Estimated by a model fitted to DFT

Nb (100)/GaP (110) by surrogate r²SCAN+rVV10 (remark: this method failed a lab check: work of separation) → work of separation 3.48 J/m²
NbC (100)/Ti9Se2 (010) by surrogate r²SCAN+rVV10 → work of separation 2.33 J/m²
I41md TaAs(101) on F-43m CdSe(110) by surrogate r²SCAN+rVV10 (remark: this method failed a lab check: work of separation) → work of separation 1.59 J/m²
SnS2 (0001)/CuBSe2 (110) by surrogate r²SCAN+rVV10 → work of separation 0.21 J/m²
rock-salt NbN (100)/Pd16S7 (110) by surrogate r²SCAN+rVV10 → work of separation 2.03 J/m²
YZn (110)/Cu (111) by surrogate r²SCAN+rVV10 → work of separation 2.9 J/m²
YRh2 (100)/ZnSe (110) by surrogate r²SCAN+rVV10 (remark: this method failed a lab check: work of separation) → work of separation 1.54 J/m²
FeSn (10-10)/PrCd (100) by surrogate r²SCAN+rVV10 → work of separation 2.74 J/m²
P6/mmm YB2(10-11) on Im-3m W(110) by surrogate r²SCAN+rVV10 → work of separation 3.88 J/m²
Sr(001) on N-ended Ti3AlN(001) (antiperovskite structure) by surrogate r²SCAN+rVV10 (remark: this method has passed no lab check, and failed one on pairs that react) → work of separation 1.11 J/m²
PtF4 (100)/Nb2O5 (100) by surrogate r²SCAN+rVV10 → work of separation 1.21 J/m²
Pca21 HfO2(210) on P3121 AlPO4(10-10) by surrogate r²SCAN+rVV10 → work of separation 1.7 J/m²